Neither calculated nor measured, every value below is a machine-learned model's estimate of what the named method would find. Some random noise has been added.

Modelling Bi on the O sublattice as a nearest neighbour of a single S atom replacing O in quartz-type GeO2 with estimated HSE06, one finds that the pair binding strength (energy by which the neutral pair lies below its separate neutral constituents) is -0.2 eV.
Checked the estimated HSE06 defect binding energy (pair and separate parts all uncharged, positive means bound) for a vacant Ge site and Sb substituting for Si side by side in SiGe (F-43m) and got 1.4 eV.
Turning to interstitial W added to the vacancy-dopant cluster Ge4V in silicon, the estimated HSE06 trapping energy (energy released when the neutral cluster binds one more neutral interstitial) amounts to about 2.6 eV.
Estimated HSE06 predicts the neutral-interstitial binding energy for a vacancy decorated with four P on adjacent substitutional sites in germanium after capturing an extra S atom between lattice sites to be about 1.4 eV.
For a system consisting of a defect pair in CeO2 (Fm-3m) with the Pt_i defect next to a single W interstitial, the estimated HSE06 neutral complex binding energy is 0.5 eV.
Turning to an extra N atom between lattice sites at the interface of Si(110) with an overlayer of NiAl (remark: an idealized interface), the estimated r2SCAN best-site segregation energy amounts to -2.76 eV.
